Neural-network predictions for real and hypothetical materials (not calculations):

ML-r²SCAN predicts that a-N11Ni66P5Pd18 (remark: a learned potential made the glass) has a formation energy of 0.07 eV/atom.

ML-r2SCAN+rVV10 predicts that amorphous Te58As34Ge8 oxide (remark: a learned potential made the glass) has a formation energy of -1.25 eV/atom.

ML-r2SCAN+rVV10 gives a-Si0.66Al0.29Ta0.05O1.88 (remark: a learned potential made the glass) a formation energy of -3.00 eV/atom.

ML-r2SCAN+rVV10 predicts that amorphous Ti39La28Ta27Hf6 oxide (remark: a learned potential made the glass) has a formation energy of -3.42 eV/atom.

ML-r2SCAN+rVV10 predicts that a-Al0.78Si0.17Ca0.05O1.56 (remark: a learned potential made the glass) has a formation energy of -3.18 eV/atom.

ML-r²SCAN predicts that a-B24Co57P19 (remark: a learned potential made the glass) has a formation energy of -0.14 eV/atom.

ML-r²SCAN predicts that amorphous Co64Sr30Ta6 alloy (remark: a learned potential made the glass) has a formation energy of 0.16 eV/atom.

ML-r2SCAN+rVV10 predicts that a-Sb15Se28Si6Te51 (remark: a learned potential made the glass) has a formation energy of -0.04 eV/atom.

ML-r2SCAN+rVV10 predicts that amorphous Y82H18 at 1.526 g/cm³ (remark: a learned potential made the glass) has a formation energy of -0.16 eV/atom.

ML-r2SCAN+rVV10 predicts that amorphous As37Hf20Ge12Se31 (remark: a learned potential made the glass) has a formation energy of -0.57 eV/atom.

ML-r2SCAN+rVV10 gives amorphous Ge21Te40Se26S13 (remark: a learned potential made the glass) a formation energy of -0.07 eV/atom.

ML-r2SCAN+rVV10 predicts that a-C34Ge66 (2.342 g/cc) (remark: a learned potential made the glass) has a formation energy of 0.40 eV/atom.

ML-r2SCAN+rVV10 predicts that a-Ca34P21Se45 (remark: a learned potential made the glass) has a formation energy of -1.23 eV/atom.

ML-r2SCAN+rVV10 predicts that a-Ba0.8Si0.1La0.1OxNy (N/(N+O) = 0.07) (remark: a learned potential made the glass) has a formation energy of -2.85 eV/atom.

ML-r2SCAN+rVV10 gives a-Cu65H19N3Si13 (2.760 g/cc) (remark: a learned potential made the glass) a formation energy of 0.26 eV/atom.

ML-r2SCAN+rVV10 gives a-Sn0.54Mg0.22W0.17Ga0.07O1.915 (remark: a learned potential made the glass) a formation energy of -2.07 eV/atom.